# Learned estimates of DFT results

When AlAu2InTe4 (space group I222) is calculated with ML-r²SCAN, the predicted smallest direct band-gap energy Eg,dir is 1.1 eV.
We ran ML-r²SCAN+rVV10 on Ag4Bi2O18Te5 (space group P21212) and found that its predicted smallest direct band-gap energy Eg,dir is 1.6 eV.
We ran ML-r²SCAN+rVV10 on Li2PbSr3O6 (space group P31m) and found that its predicted smallest direct band-gap energy Eg,dir is 2.2 eV.
When Cl9F3Pd2Ti2 (space group P21/m) is calculated with ML-r²SCAN+rVV10, the predicted smallest direct band-gap energy Eg,dir is 1.3 eV.
We ran ML-HSE on O12P4Sb (space group C2/c) and found that its predicted smallest direct band-gap energy Eg,dir is 2.0 eV.
When NaO2Tl3 (space group Ccce) is calculated with ML-HSE, the predicted smallest direct band-gap energy Eg,dir is 1.6 eV.
When K3La2NpSe6 (space group C2/m) is calculated with ML-r²SCAN+rVV10, the predicted smallest direct band-gap energy Eg,dir is 1.4 eV.
We ran ML-r²SCANh on Ge2O6Sn3Sr (space group P21/m) and found that its predicted smallest direct band-gap energy Eg,dir is 2.0 eV.
When Th3P4 (space group I-43d) is calculated with ML-r²SCAN, the predicted smallest direct band-gap energy Eg,dir is 0.6 eV.
When B2LaO6Pr (space group P21/m) is calculated with ML-HSE (remark: 4f levels left out), the predicted smallest direct band-gap energy Eg,dir is 6.5 eV.
We ran ML-r²SCAN+rVV10 on HN5O2S (space group P21) and found that its predicted smallest direct band-gap energy Eg,dir is 4.5 eV.
We ran ML-HSE on Co4Gd8O21Sr5 (space group Pbca) and found that its predicted smallest direct band-gap energy Eg,dir is 3.6 eV.
When CuSSe2SnY (space group Cmcm) is calculated with ML-r²SCAN, the predicted smallest direct band-gap energy Eg,dir is 1.6 eV.
When LaBF6 (space group R-3) is calculated with ML-r²SCAN+U, the predicted smallest direct band-gap energy Eg,dir is 7.5 eV.
We ran ML-HSE on Hf2N2S (space group P21/m) and found that its predicted smallest direct band-gap energy Eg,dir is 2.8 eV.
We ran ML-HSE on O9Ta2Zn4 (space group C2/c) and found that its predicted smallest direct band-gap energy Eg,dir is 5.0 eV.